Estimated by a model fitted to DFT

formula	space group	case	functional	result
monoclinic HfO2	P21/c	As_O-F_i pair	ML-predicted HSE06	binding energy at E_F = the conduction band's bottom 0.27 eV
diamond cubic Si	-	substitutional vanadium neighboring the vanadium interstitial	ML-estimated DFT-HSE06	binding energy (positive if they attract) (vanadium_Si(+1) + vanadium_i(+1) → vanadium_Si–vanadium_i(+2)) 0.67 eV
zinc-blende ZnSe	F-43m	nearest-neighbour configuration of the Na_i defect and one Ni atom in an interstitial position	ML-predicted HSE06	binding energy with pair and constituents neutral 0.12 eV
wurtzite GaN	-	Fe_Ga-Na_Ga complex	ML-estimated HSE06	binding energy (positive if they attract) (Fe_Ga(0) + Na_Ga(+1) → Fe_Ga–Na_Ga(+1)) 0.46 eV
germanium	-	complex of Pt replacing a Ge atom and a Cl atom at an interstitial site	ML-estimated HSE06	energy gain upon Pt_Ge(0) + Cl_i(+1) → Pt_Ge–Cl_i(+1) 0.85 eV
rhombohedral LaAlO3	R-3c	nearest-neighbor pair of Ca replacing an Al atom and C substituting for O	ML-predicted HSE06	complex binding energy, C_O(+6) + Ca_Al(-1) → C_O–Ca_Al(+5) 2.32 eV
wurtzite AlN	-	aluminum vacancy beside sodium replacing an aluminum atom	surrogate HSE06	binding energy (positive if they attract) (Na_Al(-2) + v_Al(-3) → Na_Al–v_Al(-5)) -1.98 eV
α-Al2O3	-	nearest-neighbour pair of substitutional F on the O site and Mo substituting for Al	ML-estimated HSE06	binding energy (positive if they attract) (F_O(+1) + Mo_Al(-1) → F_O–Mo_Al(0)) 0.96 eV
rock-salt MgO	-	C_O-Fe_i pair	ML-estimated HSE06	binding energy (Fermi level at the conduction band's bottom) 0.78 eV
β-Ga2O3	-	nearest-neighbour pair of Ta at a site normally held by Ga and the V_Ga defect	surrogate HSE06	stabilization energy of the pair in Ta_Ga(+2) + v_Ga(-1) → Ta_Ga–v_Ga(+1) 1.4 eV
β-Si3N4	-	substitutional Ca on the Si site next to the In_Si substitutional defect	surrogate HSE06	neutral binding energy 0.81 eV
zinc-blende BAs	-	C occupying one B site adjacent to P occupying one As site	surrogate HSE06	binding energy for C_B(-1) + P_As(0) → C_B–P_As(-1) 0.53 eV
α-quartz SiO2	P3221	single O vacancy with the Y-on-Si substitution as its nearest neighbour	surrogate HSE06	binding energy in the neutral charge state 3.1 eV
HfZrO4	Pc	complex of substitutional F on the O sublattice and a F_i interstitial, an ordered alloy	ML-estimated HSE06	binding energy (positive if they attract) (F_O(+1) + F_i(0) → F_O–F_i(+1)) 0.16 eV
bixbyite In2O3	Ia-3	substitutional Ga on the O site and a single In vacancy on neighbouring sites	ML-predicted HSE06	binding energy for E_F pinned at the conduction band's bottom 3.83 eV
monoclinic ZrO2	-	nearest-neighbour configuration of one Sb atom in place of a host Zr atom and Lu occupying one Zr site	ML-estimated HSE06	pair binding energy (Lu_Zr(-1) + Sb_Zr(-1) → Lu_Zr–Sb_Zr(-2)) -0.09 eV